* monoclinic Dy2ZnTiO6 (dysprosium zinc titanium oxide) (No. 14), vacant O site: ML-DFT-HSE06 (remark: further charges may be stable; 4f levels left out) E(0/1+) - E_VBM 3.42 eV
* pyrite-type SiN2, Pb at the N position: ML-r2SCAN with HSE06 band edges (remark: further charges may be stable) E(0/1+) - E_VBM 2.41 eV
* tetragonal YZnAsO (No. 129), Zr at the Y position: ML-r2SCAN with HSE06 band edges (remark: further charges may be stable) E(0/1+) - E_VBM 1.33 eV
* orthorhombic BaSi6ON8 (No. 44), P at the O position: ML-r2SCAN with HSE06 band edges (remark: further charges may be stable) E(0/1+) - E_VBM 2.23 eV
* tetragonal Hf2ON2 (No. 139), interstitial H: ML-r2SCAN with HSE06 band edges (remark: further charges may be stable) E(0/1+) - E_VBM 2.57 eV
* cubic BaSe (barium selenide) (No. 225), N at the Se position: ML-r2SCAN+rVV10 with HSE06 band edges (remark: further charges may be stable) E(0/1+) - E_VBM 0.84 eV
* monoclinic InSe (indium monoselenide) (No. 12), F at the Se position: ML-DFT-HSE06 (remark: further charges may be stable) E(0/1+) - E_VBM 1.37 eV
* CdAl2Te4 (I-4), Ag on Al's site: ML-DFT-HSE06 (remark: further charges may be stable) E(0/1+) - E_VBM 0.19 eV